Learned estimates of DFT results for known or invented materials.

According to ML-r2SCAN+rVV10, Fd-3m La2Hf2O7(110) covered by R-3m NaInS2(10-14) (remark: this method failed a lab check) has a work of separation of 0.7 J/m².
According to ML-r2SCAN+rVV10, the (001) surface plane of Cs2PBr4OF5 (Fmm2) has a surface energy of 0.2 J/m².
According to ML-r²SCAN, the (100) surface plane of cubic antiperovskite K3OBr (from the bulk band edges) has an ionization potential of 2.6 eV.
According to ML-HSE06+SOC, In0.3125Al0.6875As/In0.4375Al0.5625As0.1875Sb0.8125, coherently strained to (001)-oriented InP (remark: this method failed a lab check) has an electron barrier from the first layer into the second of 0.1 eV.
At the ML-r²SCAN level, diamond(001) covered by CuGa2 shows an interface energy of 3.8 J/m².
According to ML-r²SCAN, Rh and Ti on each other's sites in TiTaMnRh (P4mm) (charge: 0) has an energy to exchange two nearby atoms of 1.3 eV.
At the ML-r²SCAN level, the (110) surface plane of ZnTiZr4 (Cmmm) shows a work function of 3.6 eV.
According to an ML model of a dielectric-dependent hybrid+SOC, β-In0.25Ga1.75O3/β-Al1.25In0.25Ga0.5O3 on β-Ga2O3(−201) (remark: this method failed a lab check) has a hole barrier from the first layer into the second of 0.3 eV.